| Formula | Symmetry | Method | Remark | Result |
|---|---|---|---|---|
| Ag2GeSeS2 | Cmc21 | ML-r²SCAN | without LO-TO splitting | highest optical phonon frequency at Γ 388 cm-1 |
| Sr3CaPo4 | Cmmm, No. 65 | ML-r²SCAN+rVV10 | - | formation energy from the elements -1.74 eV per atom |